Properties predicted by machine learning for possibly hypothetical materials (not simulated directly).

| crystal | symmetry | theory | reflectance below the gap |
|---|---|---|---|
| Ni7Ga2O10 | Cm, monoclinic | ML-HSE06 | 0.13 |
| AgZn2GaS4 | I-42m, tetragonal | ML-r²SCAN and r²SCAN+rVV10 | 0.17 |
| C24H20LuCs | I-42m | ML-HSE06 | 0.061 |
| Ca3Ag2O4 | C2/m | ML-r²SCAN and r²SCAN+rVV10 | 0.14 |
| Na2ZrO3 | C2/m, monoclinic | ML-HSE06 | 0.08 |
| Sr4Bi6O13 | Amm2, orthorhombic | ML-HSE06 | 0.13 |
| HfTi3O8 | I-42m, tetragonal | ML-r2SCAN | 0.17 |
| Sr3In4Ga4NiS17 | F-43m, cubic | ML-r²SCAN and PBEsol+U | 0.24 |
| Sr3CoNb2O9 | P-3m1, trigonal | ML-HSE06 | 0.13 |
| Cs2LiBiBr6 | Fm-3m, cubic | ML-HSE06 | 0.10 |
| SrLaCuOsO6 | P1 | ML-r2SCAN | 0.20 |
| K2LiP | Cmcm | ML-HSE06 | 0.14 |